## In0.1875Al0.25Ga0.5625As/ZnS0.3125Se0.5Te0.1875, strained to In0.125Al0.875As (001)
ML-HSE06 with spin–orbit coupling results
remark: this method failed a lab check
electron barrier from the first layer into the second: 0.10 eV

## Si1−xGex (x = 0.59375)/Si1−xGex (x = 0.25), strained to Ge (110)
ML-HSE06 with spin–orbit coupling results
remark: this method failed a lab check
electron barrier from the first layer into the second: -0.22 eV

## GaAs1−xPx (x = 0.0625)/AlxGa1−xP (x = 0.1875), strained to Ge (110)
ML-HSE06 with spin–orbit coupling results
remark: this method failed a lab check
electron barrier from the first layer into the second: 0.10 eV

## Hg0.125Zn0.8125Mg0.0625Se/InxGa1−xAs (x = 0.125), strained to In0.5Ga0.5P (001)
ML-HSE06 with spin–orbit coupling results
remark: this method failed a lab check
electron barrier from the first layer into the second: -0.03 eV

## In0.125Al0.6875Ga0.1875As0.875P0.125/InxAl1−xAs (x = 0.4375), strained to GaAs (001)
ML-HSE06 with spin–orbit coupling results
remark: this method failed a lab check
electron barrier from the first layer into the second: -0.05 eV

## InAs1−xSbx (x = 0.125)/AlxGa1−xSb (x = 0.5625), strained to In0.0625Al0.9375As (110)
ML-HSE06 with spin–orbit coupling results
remark: this method failed a lab check
electron barrier from the first layer into the second: 0.58 eV

## AlAs1−xSbx (x = 0.1875)/AlxGa1−xAs (x = 0.4375), strained to Al0.1875Ga0.8125P (110)
ML-HSE06 with spin–orbit coupling results
remark: this method failed a lab check
electron barrier from the first layer into the second: 0.48 eV

## InP/In0.8125Ga0.1875As0.9375P0.0625, strained to In0.625Al0.375As (001)
ML-HSE06 with spin–orbit coupling results
remark: this method failed a lab check
electron barrier from the first layer into the second: -0.42 eV

## InAs0.375P0.625/Al0.625Ga0.375Sb on InP(110)
ML-HSE06 with spin–orbit coupling results
remark: this method failed a lab check
electron barrier from the first layer into the second: 0.60 eV

## Si/Si1−xGex (x = 0.59375), strained to Ge (110)
ML-HSE06 with spin–orbit coupling results
remark: this method failed a lab check
electron barrier from the first layer into the second: 0.36 eV

## AlN/InxGa1−xN (x = 0.375), strained to GaN (10−10)
ML-HSE06 with spin–orbit coupling results
remark: this method failed a lab check
electron barrier from the first layer into the second: -1.58 eV

## InxGa1−xN (x = 0.3125)/ZnO, strained to GaN (0001)
ML-HSE06 with spin–orbit coupling results
remark: this method failed a lab check
electron barrier from the first layer into the second: 0.46 eV